# Neural-network predictions for known or invented materials (not simulated directly)

ML-hybrid DFT (HSE06) run on Cs6Po2Se [Immm] finished: predicted band gap Eg = 2.27 eV
ML-hybrid DFT (HSE06) run on H2Ge2O3 [R3m] finished: predicted band gap Eg = 5.56 eV
ML-hybrid DFT (HSE06) run on CeCsSb2Se5 [Pnma] finished: predicted band gap Eg = 1.78 eV
ML-hybrid DFT (HSE06) run on GaInBa2O5 [Imma] finished: predicted band gap Eg = 2.85 eV
ML-hybrid DFT (HSE06) run on Sr2SF2 [I4/mmm] finished: predicted band gap Eg = 4.37 eV
ML-hybrid DFT (HSE06) run on Mn3LiCs2F12 [R-3] finished: predicted band gap Eg = 3.47 eV
ML-hybrid DFT (HSE06) run on MgLi2H4 [I4/mmm] finished: predicted band gap Eg = 4.36 eV
ML-hybrid DFT (HSE06) run on SnCa15O16 [Im-3m] finished: predicted band gap Eg = 3.29 eV
ML-hybrid DFT (HSE06) run on MgSbTe2I [R-3m] finished: predicted band gap Eg = 1.29 eV
ML-hybrid DFT (HSE06) run on PdZn2Rb3F9 [P-3m1] finished: predicted band gap Eg = 3.72 eV
ML-hybrid DFT (HSE06) run on Nb5Rb3O14 [P31m] finished: predicted band gap Eg = 4.03 eV
ML-hybrid DFT (HSE06) run on Ba16Tl9B9Pt6S40 [P312] finished: predicted band gap Eg = 1.84 eV
ML-hybrid DFT (HSE06) run on AuAg2Te2 [P-3c1] finished: predicted band gap Eg = 0.00 eV
ML-hybrid DFT (HSE06) run on GaAuCaO4 [P212121] finished: predicted band gap Eg = 3.39 eV
ML-hybrid DFT (HSE06) run on CrBiGeO5 [Pnnm] finished: predicted band gap Eg = 3.56 eV
ML-hybrid DFT (HSE06) run on Al3NaSiP2 [Ama2] finished: predicted band gap Eg = 0.74 eV
ML-hybrid DFT (HSE06) run on Ca2CdCl6 [P-31m] finished: predicted band gap Eg = 5.69 eV
ML-hybrid DFT (HSE06) run on Ba3TiIr2O9 [P63/mmc] finished: predicted band gap Eg = 0.78 eV
ML-GW (G0W0@r2SCAN) run on HgLi2SiTe3Se [Cm] finished: predicted band gap Eg = 2.18 eV
ML-hybrid DFT (HSE06) run on Sr16Si7GeO32 [Pbam] finished: predicted band gap Eg = 5.49 eV
ML-hybrid DFT (HSE06) run on P2Ag5Ir [Cm] finished: predicted band gap Eg = 0.00 eV
ML-hybrid DFT (HSE06) run on PdV7La7K7O30 [P1] finished: predicted band gap Eg = 2.12 eV
ML-HSEsol run on Bi12Sn2Mg3Te21Se4 [Fmmm] finished: predicted band gap Eg = 0.14 eV
ML-G0W0 with spin-orbit coupling run on LiSi3N4 [Cm] finished: predicted band gap Eg = 5.36 eV
ML-hybrid DFT (HSE06) run on Pr2O3 [Pbca] (remark: 4f levels left out) finished: predicted band gap Eg = 5.12 eV
ML-hybrid DFT (HSE06) run on Cs2NaUBr6 [Fm-3m] finished: predicted band gap Eg = 2.96 eV
ML-hybrid DFT (HSE06) run on Na4Nd3In3F18 [C2] (remark: 4f levels left out) finished: predicted band gap Eg = 3.87 eV
ML-hybrid DFT (HSE06) run on LuAmO3 [Pnma] finished: predicted band gap Eg = 2.81 eV
ML-hybrid DFT (HSE06) run on BaHf2F10 [C2/c] finished: predicted band gap Eg = 9.15 eV
ML-hybrid DFT (HSE06) run on Mo6NpTe8 [R-3] finished: predicted band gap Eg = 0.00 eV
ML-hybrid DFT (HSE06) run on Mg2Se3O8 [C2/c] finished: predicted band gap Eg = 5.43 eV
ML-hybrid DFT (HSE06) run on Tl2H6C7N4 [P21/c] finished: predicted band gap Eg = 4.26 eV